Learned estimates of DFT results

With ML-r2SCAN meta-GGA, we obtain for Ca9VZnBi3As2O8 (space group P-1) a shear modulus of 30.7 GPa.
With ML-r2SCAN+rVV10, we obtain for Ag2SnTe6Au (space group C2/m) a shear modulus of 15.6 GPa.
With ML-r2SCAN+rVV10, we obtain for PbNb<sub>2</sub>C (space group P6<sub>3</sub>/mmc, no. 194) a shear modulus of 73 GPa.
With ML-r2SCAN meta-GGA, we obtain for ScCoAl2 (space group Pnma) a shear modulus of 63 GPa.
With ML-r2SCAN meta-GGA, we obtain for Pt<sub>36</sub>Co<sub>12</sub>Ti<sub>4</sub>Zr<sub>3</sub>Y<sub>9</sub> (space group R3m, no. 160) a shear modulus of 82 GPa.
Calculations on Sc<sub>6</sub>YLa (space group P-6m2, no. 187) with ML-r2SCAN meta-GGA yield a shear modulus of 27.3 GPa.
Calculations on AlIn<sub>3</sub>Ca<sub>3</sub> (space group C2/m, no. 12) with ML-r2SCAN meta-GGA yield a shear modulus of 22.8 GPa.
Calculations on NiMn3V2(AsO4)6 (space group P1) with ML-r2SCAN+U yield a shear modulus of 46.3 GPa.
With ML-r2SCAN meta-GGA, we obtain for CaThFe8Sb12P12 (space group P2/m) a shear modulus of 96 GPa.
With ML-r2SCAN meta-GGA, we obtain for Al<sub>12</sub>CaBa<sub>8</sub>GeO<sub>24</sub> (space group Pm-3m, no. 221) a shear modulus of 56 GPa.
With ML-r2SCAN+U, we obtain for AuFe<sub>4</sub>Rb<sub>3</sub>N<sub>8</sub> (space group P2<sub>1</sub>, no. 4) a shear modulus of 21.3 GPa.
Calculations on Al<sub>2</sub>PtLi<sub>2</sub> (space group R-3m, no. 166) with ML-DFT (PBEsol) yield a shear modulus of 55 GPa.
With ML-r2SCAN meta-GGA, we obtain for Y6Zr6V6Ge16C3 (space group P-42m) a shear modulus of 86 GPa.
With ML-r2SCAN meta-GGA, we obtain for Ca<sub>2</sub>TiTeMoC<sub>4</sub> (space group F222, no. 22) a shear modulus of 59 GPa.
With ML-r2SCAN+rVV10, we obtain for UPaK<sub>2</sub>S<sub>6</sub> (space group P4/mmm, no. 123) a shear modulus of 31.6 GPa.
Calculations on SnCdNa<sub>2</sub>Te<sub>4</sub> (space group I-42m, no. 121) with ML-r2SCAN meta-GGA yield a shear modulus of 7.7 GPa.
Calculations on Ru2IrMoIn2 (space group P-3m1, no. 164) with ML-r2SCAN meta-GGA yield a shear modulus of 81 GPa.
With ML-r2SCAN meta-GGA, we obtain for MnSrRb<sub>3</sub>N<sub>3</sub> (space group P-1, no. 2) a shear modulus of 8.2 GPa.
With ML-r2SCAN meta-GGA, we obtain for Ba3SrGa6Ge2Au4 (space group R3m) a shear modulus of 25.0 GPa.
Calculations on AuZnRbS<sub>2</sub> (space group Cmme, no. 67) with ML-r2SCAN+rVV10 yield a shear modulus of 12.0 GPa.
Calculations on Ag<sub>6</sub>Ga<sub>6</sub>Cd<sub>2</sub>ZnTe<sub>5</sub>S<sub>10</sub> (space group P-1, no. 2) with ML-r2SCAN+rVV10 yield a shear modulus of 16.6 GPa.
With ML-DFT (PBEsol), we obtain for Lu<sub>3</sub>YO<sub>6</sub> (space group R3, no. 146) a shear modulus of 71 GPa.
With ML-r2SCAN meta-GGA, we obtain for CaSb<sub>5</sub> (space group Immm, no. 71) a shear modulus of 18.1 GPa.
With ML-r2SCAN meta-GGA, we obtain for Ga<sub>4</sub>Ru<sub>4</sub>Ca<sub>3</sub> (space group I-43m, no. 217) a shear modulus of 42.1 GPa.